ML estimates for possibly hypothetical materials (not calculations):

| formula | space group | theory | remark | result |
|---|---|---|---|---|
| NbSe₂–ML HfSe₂ interface | - | ML-r²SCAN+rVV10 with HSE06 band edges | this method failed a lab check | E_c − E_F at the interface 0.9 eV |
| tetragonal Cs₂TlCr₃O₃ | I4̄ | ML-r²SCAN+U | - | estimated band-gap energy 0.1 eV |
| Mo(111)–ML PtS₂ interface | - | ML-r²SCAN+rVV10 | - | work of separation without relaxation 4.4 J m⁻² |
| tetragonal TiTa₂O₆ | P4₂/mnm | ML-r²SCAN+U | without LO-TO splitting | highest optical phonon frequency at Γ 812 cm^-1 |